Values estimated by a neural network for possibly hypothetical materials

We ran ML-DFT (r2SCAN) on Sc4TiN5 (Immm) and found that its interband ε2 averaged over 800–2500 nm is 4.2.
When CeAl6 (Pm-3m) is calculated with ML-DFT (r2SCAN), the interband ε2 averaged over 800–2500 nm is 51.5.
When La2SnSb4 (P-4m2) is calculated with ML-r2SCAN+rVV10, the interband ε2 averaged over 800–2500 nm is 22.7.
When VIrAl2 (P4/mmm) is calculated with ML-DFT (r2SCAN), the interband ε2 averaged over 800–2500 nm is 25.9.
When Mg5Pt4Sn (C2/m) is calculated with ML-DFT (r2SCAN), the interband ε2 averaged over 800–2500 nm is 41.7.
When La2Y2Si2O (I4/mmm) is calculated with ML-DFT (r2SCAN), the interband ε2 averaged over 800–2500 nm is 17.8.
When Ni9RuAl2 (P4/mmm) is calculated with ML-DFT (r2SCAN), the interband ε2 averaged over 800–2500 nm is 54.6.
We ran ML-r2SCAN+rVV10 on LaYAsSe (R3m) and found that its interband ε2 averaged over 800–2500 nm is 1.2.
We ran ML-DFT (r2SCAN) on Zn5Sb (P6/mmm) and found that its interband ε2 averaged over 800–2500 nm is 69.7.
We ran ML-DFT (r2SCAN) on Sc2HfPt4Ge2Pd2 (Immm) and found that its interband ε2 averaged over 800–2500 nm is 28.8.
When MnGa6CuSe3 (C2) is calculated with ML-DFT (r2SCAN), the interband ε2 averaged over 800–2500 nm is 18.5.
We ran ML-DFT (r2SCAN) on ZrTi3NbVMo14 (P1) and found that its interband ε2 averaged over 800–2500 nm is 55.4.